# Surrogate-model predictions for materials that may not exist

crystal	symmetry	case	functional	remark	result
As4MgO8	Pm	-	ML-r2SCAN+U and HSE06	-	static dielectric constant κ 8.3
Ga2AsP(100) (P-4m2) [zincblende (110)] covered by zinc silicon arsenide (101) (I-42d)	-	-	ML-r2SCAN+rVV10	this method failed a lab check	work of interfacial separation 0.81 J/m²
Ti3O(0001) (P-31c) covered by LaPt2(111) (Fd-3m)	-	-	ML-r2SCAN+rVV10	this method failed a lab check	work of interfacial separation 3.54 J/m²
Ca3Cu/a-Al2O3 interface, interfacial oxygen 4.5 nm⁻²	-	-	ML-r²SCAN	a learned potential made the glass	work of separation with slabs frozen at the interface geometry 2.56 J/m²
zinc(0001)–cadmium fluoride (110) interface	-	-	ML-r2SCAN+rVV10 with HSE06 band edges	-	n-type barrier height 0.51 eV
amorphous germanium-silicon-tellurium-selenium (26 at.% Ge, 19 at.% Si, 30 at.% Te and 25 at.% Se)	-	-	an ML model of a learned potential	-	density 4.34 g/cm³
titanium aluminide (101)–Sn-ended zirconium tin carbide (0001) interface	-	-	ML-r2SCAN+rVV10	this method failed a lab check	work of separation (WoS) 2.70 J/m²
Cu2GeO12Rb4Ti3	P1	-	ML-r²SCAN	-	CBM effective mass 27.3 m0
Zr2Nb4Co3B6Ir3N6	I4mm	-	ML-r²SCAN	-	G-modulus 166 GPa
ZrNi2Si2/silicon(001) Schottky contact	-	-	ML-r2SCAN with HSE06 band edges	this method failed a lab check	n-type barrier height 0.50 eV
Ir	Fm-3m	isolated Ti impurity	ML-r²SCAN	-	solution energy E_sol (elemental solute reference) -2.86 eV
Fm-3m LaMg3(110) on P21/c Sr2B2O5(001)	-	-	ML-r2SCAN+rVV10	this method failed a lab check	work of interfacial separation 0.89 J/m²
C19Ca6Na3S7Zr4	R3	-	ML-r²SCAN	-	enthalpy of formation -0.88 eV atom⁻¹
TiRu3O6	P6/mmm	-	ML-HSE06	-	estimated E_gap 0.00 eV
As4Ca3Si2	P2_1/c	-	ML-HSEsol	-	static dielectric constant κ 14.5
Li7Sr4CuSi4O16	P-4	-	ML-HSE06	-	estimated E_gap 3.93 eV
As3GeNa5	P2_1/c	(1 0 -2)-oriented surface	an ML model of the study of adsorption in HSE06 (starting from r2SCAN's structures)	-	adsorption energy E_ads of S at the HSE06 level -0.61 eV
barium titanate (110) (P4mm) covered by niobium arsenide (103) (I4_1md), lattice match 2	-	-	ML-r2SCAN+rVV10	this method failed a lab check	work of interfacial separation 0.95 J/m²
Cl6CuMg2	C2/m	-	ML-r2SCAN+rVV10	-	G-modulus 12.5 GPa
CrFeTe5	Cmcm	-	ML-r2SCAN+rVV10	-	enthalpy of formation -0.16 eV atom⁻¹
As26In26LiW	F-43m	(1 1 0)-oriented surface	ML-r2SCAN+rVV10	-	γ_surf 0.68 J/m²
Ti3Cu5Ni2	P4/mmm	(111) surface	ML-r²SCAN	-	workfunction 4.15 eV
crystalline V3Al on amorphous HfSiO4 with 2 O/nm² between them	-	-	ML-r²SCAN	a learned potential made the glass; this method failed a lab check	metal gate effective work function 4.12 eV
BaNiO2	P3_121	(01-12)-oriented surface, from the bulk band edges	ML-HSE06	-	IP 4.97 eV
IrRhTi2	P4/mmm	-	ML-r²SCAN	-	incompressibility 225 GPa
amorphous Al26.8Si14.4O38.2N20.6	-	-	ML-r2SCAN+rVV10	a learned potential made the glass	Young's modulus E 171 GPa
largely disordered Pb3Ti/a-Al2O3 interface, interfacial oxygen 4.5 nm⁻²	-	-	ML-r²SCAN	a learned potential made the glass; this method failed a lab check	metal gate effective work function 4.35 eV
BiRhSn	F-43m	-	ML-r2SCAN+rVV10	-	G-modulus 24.8 GPa
junction between MgSTe (12.5% Te) and Zn0.625Mg0.375Se0.75Te0.25 (substrate: MgSe(110))	-	-	ML-HSE06 + spin-orbit coupling	this method failed a lab check	ΔEc (Zn0.625Mg0.375Se0.75Te0.25 relative to MgS0.875Te0.125) -0.29 eV
Ba3CdF20FeNb5O2	P2_1	-	ML-r2SCAN+U	-	incompressibility 57 GPa
B2GaO6Sc	R-3	-	ML-r²SCAN	-	optical permittivity ε_opt 3.55
Ca4HfMo2O12Zr	P2_1/c	evaluated at temperature T = 300 K	ML-r2SCAN+U	-	monoisotopic lattice thermal conductivity 4.9 W/m-K